Values estimated by a neural network for known or invented materials (not first-principles results).

At the ML-r2SCAN+rVV10 shifted to the HSE06 gap level, triclinic C16H16AuN4O8 in P-1, #2 shows an estimated energy difference ΔE (absorption onset minus band gap) of 0.133 eV.
At the ML-r2SCAN shifted to the HSE06 gap level, orthorhombic BaGe2NbN5 in P2_12_12_1, #19 shows an estimated energy difference ΔE (absorption onset minus band gap) of 0.125 eV.
At the ML-r2SCAN+rVV10 shifted to the HSE06 gap level, orthorhombic K4SnV2Se8 in Ibam, #72 shows an estimated energy difference ΔE (absorption onset minus band gap) of 0.070 eV.
According to ML-r2SCAN+rVV10 shifted to the HSE06 gap, cubic LiCdAl3As4 in P-43m, #215 has an estimated energy difference ΔE (absorption onset minus band gap) of 0.129 eV.
According to ML-r2SCAN+rVV10 shifted to the HSE06 gap, cubic Cs2RbSmCl6 in Fm-3m, #225 (remark: 4f levels left out) has an estimated energy difference ΔE (absorption onset minus band gap) of 0.115 eV.
According to ML-r2SCAN shifted to the HSE06 gap, tetragonal K2BaCaF6 in I4/mmm, #139 has an estimated energy difference ΔE (absorption onset minus band gap) of 0.211 eV.
According to ML-r2SCAN shifted to the HSE06 gap, LiAg3PF in Pc has an estimated energy difference ΔE (absorption onset minus band gap) of 0.441 eV.
According to ML-r2SCAN+rVV10 shifted to the HSE06 gap, Ac3BiS3 in R-3c has an estimated energy difference ΔE (absorption onset minus band gap) of 0.114 eV.
According to ML-r2SCAN shifted to the HSE06 gap, monoclinic TiSnO4 in P2_1/c, #14 has an estimated energy difference ΔE (absorption onset minus band gap) of 0.621 eV.
At the ML-r2SCAN shifted to the HSE06 gap level, triclinic CsKU2Cr2N2O18 in P-1, #2 shows an estimated energy difference ΔE (absorption onset minus band gap) of 0.037 eV.
At the ML-r2SCAN shifted to the HSE06 gap level, SrAl2ThO6 in Fm-3m shows an estimated energy difference ΔE (absorption onset minus band gap) of 0.616 eV.
According to ML-r2SCAN shifted to the HSE06 gap, tetragonal BaLa2MgS5 in I4/mcm, #140 has an estimated energy difference ΔE (absorption onset minus band gap) of 0.656 eV.
According to ML-r2SCAN+U shifted to the HSE06 gap, triclinic CaTiP2O7 in P-1, #2 has an estimated energy difference ΔE (absorption onset minus band gap) of 0.149 eV.
At the ML-r2SCAN+U shifted to the HSE06 gap level, orthorhombic Sr2YAlO5 in Cmc2_1, #36 shows an estimated energy difference ΔE (absorption onset minus band gap) of 0.287 eV.
According to ML-r2SCAN shifted to the HSE06 gap, monoclinic CaSnGeO5 in C2/c, #15 has an estimated energy difference ΔE (absorption onset minus band gap) of 0.388 eV.
At the ML-r2SCAN+rVV10 shifted to the HSE06 gap level, hexagonal Ba4P2Se in P6_1, #169 shows an estimated energy difference ΔE (absorption onset minus band gap) of 0.146 eV.